Estimates, from a fitted model

For each compound: ML-estimated highest phonon frequency [cm⁻¹]; ML-estimated enthalpy of formation ΔH_f [eV/atom]; ML-estimated Young's modulus [GPa]; ML-estimated Debye θ [K]; ML-estimated coefficient of thermal conductivity [W m⁻¹ K⁻¹]
Nd5Cu2P3O17 = 1057 -3.06 133 410 2.56
DyFeAsO [P4/nmm] = 482 -1.96 125 307 3.64
Sr3CaNb2O9 = 825 -3.25 177 464 2.12
KSnC2 = 1731 0.25 42.9 232 5.4
F₁₀Na₄Sr₃ [#64] = 400 -3.64 67 382 2.75
CsGe₃O₉P = 1136 -2.17 111 426 2.52
H₉K₂Mn = 1955 -0.12 28.7 347 2.27
ClPdSn₂ = 210 -0.63 55 190 19.2